All values below are estimates from a machine-learned model of what the named method would give, not calculations or measurements. Some random noise has been added.

If you need the interstitial binding energy (relative to the existing neutral cluster and a distant neutral interstitial, positive if bound) for the B interstitial trapped by the BeV complex in germanium, ML-estimated HSE06 gives about 4.7 eV.
The ML-estimated r2SCAN+rVV10 data give the relaxed film-substrate work of separation for La(001) bonded to Hf-ended SrHfO3(101) (orthorhombic perovskite structure) with 10.5 C atoms per square nanometre in between (remark: this method failed a lab check: a work of adhesion's change between two substrates) as 0.25 J/m².
For Tl(0001) on W2C(101) (ζ-Fe2N structure) with Ti at an areal density of 11.8 nm^-2 trapped beneath the film (remark: this method has passed no lab check, and failed one on pairs that react), the ML-estimated r2SCAN+rVV10 work of adhesion (energy per area to part the interface into relaxed surfaces, leaving the impurity where the energy is lower) is 2.3 J/m².
For a film of Cr(110) on lithium niobate-type LiTaO3(10-10) with 5.0e14 atoms/cm² of F at the interface (remark: not checked against measurements), the work of separation (relaxed, with the impurity staying on whichever surface gives the lower energy) at the ML-estimated r2SCAN level of theory is 0.9 J/m2.
Question: For an interstitial Hf atom and Bi occupying one Ge site in adjacent positions in the SiGe (F-43m) lattice, what is the defect binding energy (pair and separate parts all uncharged, positive means bound) in ML-estimated HSE06? Answer: about 0.24 eV.
[ML-estimated r2SCAN] The relaxed film-substrate work of separation for the Co(0001)/molybdenum disilicide-type WSi2(001) boundary decorated with O at a dose of 1.1e15 cm^-2 (remark: not checked against measurements) is about 1.2 J/m2.
